Machine-learning estimates, not calculations

formula  symmetry  system  method  remark  result
Al2O3  C2/m  rhenium hopping via vacancies, θ-phase, on Al's site, paired with a vacancy of Al, charge +1  ML-HSE06  -  rate-limiting migration barrier 3.13 eV
zinc-blende InP  -  N_i(-1)  ML-r2SCAN  -  migration barrier 1.55 eV
rutile GeO2  -  Ba on Ge's site next to interstitial H  surrogate HSE06  shallow levels aren't counted  0/-1 level below the conduction band minimum 2.4 eV
monoclinic HfO2  P21/c  Ba_Hf-Cr_i complex  surrogate HSE06  shallow levels aren't counted  transition level above valence band (+1/0) 2.71 eV
SiGe, ordered as zinc blende (the real alloy is random)  -  single O interstitial in the first coordination shell of N at a site normally held by Si  ML-predicted HSE06  -  binding energy (positive if they attract) (Fermi level at the valence band's top) 0.63 eV
α-quartz SiO2  -  Be on Si's site next to Hf on Si's site  estimated HSE06  shallow levels aren't counted  transition level below conduction band (-1/-2) 4.43 eV
rock-salt MgO  -  complex of substitutional Li on the Mg sublattice and Zr in place of one Mg atom  surrogate HSE06  -  binding energy in the neutral charge state 5.78 eV
sinoite (Si2N2O)  -  N on Si's site next to W on Si's site  ML-HSE06  -  binding energy in the neutral charge state 1.73 eV
4H-SiC  P63mc  In on the C site next to a C atom at an interstitial site  surrogate HSE06  shallow levels aren't counted  (0/-1) level measured from the valence band maximum 2.26 eV
wurtzite AlN  -  lanthanum replacing an aluminum atom next to sodium in place of one aluminum atom  surrogate HSE06  -  E_B (neutral) 0.57 eV
wurtzite GaN  -  Fe atom occupying a Ga site next to a Mn atom occupying a Ga site  ML-HSE06  shallow levels aren't counted  transition level below conduction band (+1/0) 2.28 eV
2H-MoS2  P63/mmc  As_S-Cr_i complex  surrogate HSE06  -  binding energy with pair and constituents neutral 1.69 eV
c-In2O3  -  Cl_O-Ti_In complex  surrogate HSE06  -  Fermi-level-dependent binding energy at mid-gap -0.38 eV
CdTe  -  O_Te–V_Te pair [0], zinc-blende  ML-r2SCAN  -  diffusion barrier 1.68 eV
diamond  -  first-neighbour pair formed by a single Lu atom replacing C and a single Fe interstitial  surrogate HSE06  -  complex binding energy for total charge +2 2 eV
zinc-blende GaP  -  +4 state of diffusing Zr interstitials  surrogate r2SCAN  -  energy barrier for diffusion (excluding formation) 2.28 eV
baddeleyite (ZrO2)  -  Ba_Zr-Zn_Zr pair  ML-HSE06  -  binding energy (positive if they attract) (between neutral defects) 1.77 eV
ZnTe  F-43m  Sc on the Zn site paired with a Zn vacancy carrying total charge -1, zinc-blende  ML-estimated HSE06  -  migration enthalpy 1.34 eV
bulk 2H-WS2  -  interstitially diffusing Ba, q = +2  estimated HSE06  -  diffusion barrier 1.42 eV
TiO2  P42/mnm  F migration by the vacancy mechanism, rutile, on O's site, paired with a vacancy of O, charge +1  ML-predicted HSE06  -  diffusion barrier 1.89 eV
InGaZnO4  P2/m  Zr on Zn's site next to a vacancy of Ga, an ordered alloy  surrogate HSE06  shallow levels aren't counted  thermodynamic charge transition level (0/-1) from the valence band 1.17 eV
zinc-blende AlAs  -  diffusing Ge interstitials, q = +1  surrogate r2SCAN  -  activation energy for migration 1.08 eV
Y2O3  Ia-3  -4 state of Sr on the Y site paired with a Y vacancy, bixbyite  ML-estimated HSE06  -  migration barrier 2.67 eV
h-BN  -  oxygen atom occupying a nitrogen site next to tungsten on the boron site  surrogate HSE06  -  binding energy (positive if they attract) (between neutral defects) 3.16 eV
silicon  -  nearest-neighbour pair of H substituting for Si and N at a site normally held by Si  ML-HSE06  -  binding energy of the -2 complex 0.85 eV
BAs  F-43m  Hf(B) diffusing via V(B) [+2], zinc-blende  surrogate r2SCAN  -  migration enthalpy 3.91 eV
bcc W  -  S_W bound to a nearest-neighbour W vacancy  estimated r2SCAN  -  rate-limiting migration barrier 1.9 eV
ceria (CeO2)  Fm-3m  nearest-neighbor pair of an iron atom at an interstitial site and a niobium atom occupying a cerium site  ML-predicted HSE06  -  pair binding energy at total charge +4 0.27 eV
β-Si3N4  P63/m  substitutional P on the N site adjacent to interstitial H  ML-HSE06  shallow levels aren't counted  energy of the +1/-1 transition below the conduction band bottom 2.49 eV
Sc2O3  -  mobile interstitial Pt [+2], bixbyite  ML-r2SCAN  -  diffusion barrier 1.82 eV
rhombohedral lanthanum aluminate  R-3c, #167  diffusion of interstitial vanadium, q = +2  surrogate r2SCAN  -  migration barrier 1.95 eV
zinc-blende GaSb  -  Sn(i), q = +2  ML-estimated r2SCAN  -  migration barrier 1.27 eV